Surrogate-model predictions (not first-principles results)

orthorhombic PdScB4 (Pbam)
functional: ML-r²SCAN
remark: probably metallic, and in good metals electrons carry most of the heat
minimum phonon thermal conductivity: 2.21 W/(m K)

triclinic ZrBa4N4 (P-1)
functional: ML-r²SCAN
minimum phonon thermal conductivity: 0.526 W/(m K)

trigonal Sn2La3Zr2 (P312)
functional: ML-r²SCAN
remark: probably metallic, and in good metals electrons carry most of the heat
minimum phonon thermal conductivity: 0.466 W/(m K)

orthorhombic PtTaP2 (Pnma)
functional: ML-r²SCAN
remark: probably metallic, and in good metals electrons carry most of the heat
minimum phonon thermal conductivity: 0.97 W/(m K)

monoclinic GaSrF5 (C2/c)
functional: ML-r²SCAN
minimum phonon thermal conductivity: 0.94 W/(m K)

CrVPt3 (C2/c)
functional: ML-r²SCAN
remark: probably metallic, and in good metals electrons carry most of the heat
minimum phonon thermal conductivity: 0.90 W/(m K)

orthorhombic SnCu2Sc6 (Immm)
functional: ML-r²SCAN
remark: probably metallic, and in good metals electrons carry most of the heat
minimum phonon thermal conductivity: 0.811 W/(m K)

tetragonal PtRh2Cr (P4/mmm)
functional: ML-r²SCAN
remark: probably metallic, and in good metals electrons carry most of the heat
minimum phonon thermal conductivity: 1.14 W/(m K)